Machine-learning estimates, not calculations

| formula | space group | case | theory | remark | result |
|---|---|---|---|---|---|
| cubic Y2O3 | Ia-3 | C on Y's site next to a vacancy of O | ML-estimated HSE06 | shallow levels aren't counted | (+/0) charge transition level above the VBM 3.75 eV |
| anatase titania | I4₁/amd, #141 | iron–iron defect pair (Feᵢ–Fe(Ti)) | ML-estimated HSE06 | shallow levels aren't counted | (4+/3+) charge transition level above the VBM 0.72 eV |
| cubic gallium(III) phosphide | - | iron–chlorine defect pair (Feᵢ–Clᵢ) | ML-estimated HSE06 | shallow levels aren't counted | (2+/+) charge transition level above the VBM 0.48 eV |
| monoclinic hafnium dioxide | - | pair made of vanadium in an interstitial position and a barium atom occupying a hafnium lattice site | ML-predicted HSE06 | shallow levels aren't counted | (2-/3-) charge transition level above the VBM 5.33 eV |
| wurtzite aluminium nitride | P6₃mc, #186 | niobium–iron defect pair (Nb(Al)–Fe(Al)) | ML-HSE06 | shallow levels aren't counted | (0/-) charge transition level above the VBM 4.38 eV |
| C (carbon) | Fd-3m, #227 | silicon–selenium defect pair (Si(C)–Se(C)) | ML-estimated HSE06 | shallow levels aren't counted | (2+/+) charge transition level above the VBM 2.54 eV |
| wurtzite gallium(III) nitride | P6₃mc, #186 | hydrogen–beryllium defect pair (Hᵢ–Beᵢ) | ML-estimated HSE06 | shallow levels aren't counted | (3+/+) charge transition level above the VBM 1.44 eV |
| theta-aluminium oxide | - | fluorine–tin defect pair (Fᵢ–Sn(Al)) | surrogate HSE06 | shallow levels aren't counted | (+/0) charge transition level above the VBM 0.71 eV |